Neural-network predictions for possibly hypothetical materials (not calculations):

With ML-r2SCAN+rVV10 with HSE06 band edges, we obtain for monolayer MoTe2 on Bi(0001) (remark: this method failed a lab check) an electron Schottky barrier of 0.30 eV.
With ML-r2SCAN+rVV10 with HSE06 band edges, we obtain for the TaSe<sub>2</sub>–single-layer α-In<sub>2</sub>Se<sub>3</sub> (octahedral In down) interface (remark: this method failed a lab check) an electron Schottky barrier of 0.25 eV.
Calculations on the WSi<sub>2</sub> (110)–single-layer WSi<sub>2</sub>N<sub>4</sub> interface with ML-r2SCAN+rVV10 with HSE06 band edges (remark: this method failed a lab check) yield an electron Schottky barrier of 0.98 eV.
With ML-r2SCAN+rVV10 with HSE06 band edges, we obtain for the Y (0001)–single-layer arsenene interface (remark: this method failed a lab check) an electron Schottky barrier of 1.11 eV.
With ML-r2SCAN+rVV10 with HSE06 band edges, we obtain for monolayer ZrS2 on Nb(100) (remark: this method failed a lab check) an electron Schottky barrier of 0.65 eV.
Calculations on the Nb (110)–single-layer arsenene interface with ML-r2SCAN+rVV10 with HSE06 band edges (remark: this method failed a lab check) yield an electron Schottky barrier of 0.86 eV.
With ML-r2SCAN+rVV10 with HSE06 band edges, we obtain for the AuAl<sub>2</sub> (111)–single-layer ZrNCl interface (remark: this method failed a lab check) an electron Schottky barrier of 0.11 eV.
Calculations on the Nb<sub>2</sub>CS<sub>2</sub>–single-layer WSSe (Se side down) interface with ML-r2SCAN+rVV10 with HSE06 band edges (remark: this method failed a lab check) yield an electron Schottky barrier of 1.97 eV.
With ML-r2SCAN+rVV10 with HSE06 band edges, we obtain for the Sb (01-12)–single-layer MoSSe (S side down) interface (remark: this method failed a lab check) an electron Schottky barrier of 0.24 eV.
With ML-r2SCAN+rVV10 with HSE06 band edges, we obtain for the Hf (0001)–single-layer GaTe interface (remark: this method failed a lab check) an electron Schottky barrier of 0.73 eV.
Calculations on monolayer MoSe2 on TiTe2 with ML-r2SCAN+rVV10 with HSE06 band edges (remark: this method failed a lab check) yield an electron Schottky barrier of 1.15 eV.
With ML-r2SCAN+rVV10 with HSE06 band edges, we obtain for monolayer PtTe2 on NiSi2(111) (remark: this method failed a lab check) an electron Schottky barrier of 0.81 eV.
With ML-r2SCAN+rVV10 with HSE06 band edges, we obtain for the In (001)–single-layer BiOI interface (remark: this method failed a lab check) an electron Schottky barrier of -0.42 eV.
With ML-r2SCAN+rVV10 with HSE06 band edges, we obtain for the Ru (0001)–single-layer antimonene interface (remark: this method failed a lab check) an electron Schottky barrier of 0.90 eV.
Calculations on the Os (0001)–single-layer SnS<sub>2</sub> interface with ML-r2SCAN+rVV10 with HSE06 band edges (remark: this method failed a lab check) yield an electron Schottky barrier of 0.76 eV.
Calculations on the NbN (100)–single-layer MoS<sub>2</sub> interface with ML-r2SCAN+rVV10 with HSE06 band edges (remark: this method failed a lab check) yield an electron Schottky barrier of 0.26 eV.
Calculations on the RuAl (110)–single-layer Bi<sub>2</sub>Se<sub>3</sub> interface with ML-r2SCAN+rVV10 with HSE06 band edges (remark: this method failed a lab check) yield an electron Schottky barrier of -0.51 eV.
Calculations on monolayer MoS2 on Sb(0001) with ML-r2SCAN+rVV10 with HSE06 band edges (remark: this method failed a lab check) yield an electron Schottky barrier of 0.21 eV.
Calculations on the NbS<sub>2</sub>–single-layer ZrSe<sub>3</sub> interface with ML-r2SCAN+rVV10 with HSE06 band edges (remark: this method failed a lab check) yield an electron Schottky barrier of 1.13 eV.
With ML-r2SCAN+rVV10 with HSE06 band edges, we obtain for the Cu (110)–single-layer GeS interface (remark: this method failed a lab check) an electron Schottky barrier of 0.91 eV.
With ML-r2SCAN+rVV10 with HSE06 band edges, we obtain for the NiSi<sub>2</sub> (110)–single-layer PdS<sub>2</sub> interface (remark: this method failed a lab check) an electron Schottky barrier of 0.68 eV.
With ML-r2SCAN+rVV10 with HSE06 band edges, we obtain for the CoSi<sub>2</sub> (111)–single-layer Bi<sub>2</sub>Se<sub>3</sub> interface (remark: this method failed a lab check) an electron Schottky barrier of -0.55 eV.
With ML-r2SCAN+rVV10 with HSE06 band edges, we obtain for monolayer WSi2N4 on Au(100) (remark: this method failed a lab check) an electron Schottky barrier of 1.48 eV.
Calculations on the PdBi<sub>2</sub>–single-layer ZrSe<sub>2</sub> interface with ML-r2SCAN+rVV10 with HSE06 band edges (remark: this method failed a lab check) yield an electron Schottky barrier of 0.22 eV.
Calculations on monolayer GeSe on Pt3Sn(111) with ML-r2SCAN+rVV10 with HSE06 band edges (remark: this method failed a lab check) yield an electron Schottky barrier of 1.09 eV.
Calculations on the Cu (110)–single-layer WSi<sub>2</sub>N<sub>4</sub> interface with ML-r2SCAN+rVV10 with HSE06 band edges (remark: this method failed a lab check) yield an electron Schottky barrier of 0.46 eV.
With ML-r2SCAN+rVV10 with HSE06 band edges, we obtain for the TiS<sub>2</sub>–single-layer MoSi<sub>2</sub>N<sub>4</sub> interface (remark: this method failed a lab check) an electron Schottky barrier of 1.94 eV.
Calculations on the Fe (110)–single-layer WSSe (Se side down) interface with ML-r2SCAN+rVV10 with HSE06 band edges (remark: this method failed a lab check) yield an electron Schottky barrier of 0.94 eV.
With ML-r2SCAN+rVV10 with HSE06 band edges, we obtain for monolayer BiOCl on Pd(111) (remark: this method failed a lab check) an electron Schottky barrier of 0.07 eV.
Calculations on the VTe<sub>2</sub>–single-layer antimonene interface with ML-r2SCAN+rVV10 with HSE06 band edges (remark: this method failed a lab check) yield an electron Schottky barrier of 1.23 eV.
With ML-r2SCAN+rVV10 with HSE06 band edges, we obtain for the Ru (10-11)–single-layer TiS<sub>3</sub> interface (remark: this method failed a lab check) an electron Schottky barrier of 0.03 eV.
Calculations on the VS<sub>2</sub>–single-layer MoTe<sub>2</sub> interface with ML-r2SCAN+rVV10 with HSE06 band edges (remark: this method failed a lab check) yield an electron Schottky barrier of 1.30 eV.